Estimates for ideal, clean interfaces

Compound; Theory; Remark; Result
tetragonal TiAl(101) on top of cubic YPt3(111); ML-estimated r2SCAN+rVV10; -; interface separation energy 4.34 J m⁻²
tetragonal Ba2Nb5O9(001) on top of zinc-blende BeTe(100); ML-estimated r2SCAN+rVV10; this method failed a lab check: work of separation; interface separation energy 1.87 J m⁻²
tetragonal Ba2ZnN2(101) on top of rhombohedral CaGa2As2(11-20); ML-estimated r2SCAN+rVV10; -; interface separation energy 0.94 J m⁻²
α-Ti2Se(100) on top of orthorhombic PdGe(111); ML-estimated r2SCAN+rVV10; -; interface separation energy 2.77 J m⁻²
I4/mmm TiGa3(101) on P-6m2 MoP(10-11); ML-estimated r2SCAN+rVV10; -; interface separation energy 3.05 J m⁻²
film of Ni(111) on Li2O(111); ML-estimated r2SCAN+rVV10; this method failed a lab check: a work of adhesion's change between two substrates; work of interfacial separation per unit area 0.73 J m⁻²
orthorhombic ZrSi(111) on top of C49 ZrSi2(010); ML-estimated r2SCAN+rVV10; -; interface separation energy 3 J m⁻²
tetragonal BaMoO4(001) on top of spinel Co3O4(100); ML-estimated r2SCAN+rVV10; -; interface separation energy 1.46 J m⁻²
film of V(110) on B-terminated ScB2(11−21); ML-estimated r2SCAN+rVV10; this method has passed no lab check, and failed one on pairs that react; work of interfacial separation per unit area 5.3 J m⁻²
tetragonal WO3(001) on top of orthorhombic CaTiO3(001); ML-estimated r2SCAN+rVV10; -; interface separation energy 0.94 J m⁻²
orthorhombic Ag2BaSnSe4(001) on top of orthorhombic Ba2ZnSb2(010); ML-estimated r2SCAN+rVV10; -; interface separation energy 0.64 J m⁻²
cubic PrB6(111) on top of hexagonal Re(0001); ML-estimated r2SCAN+rVV10; -; interface separation energy 3.36 J m⁻²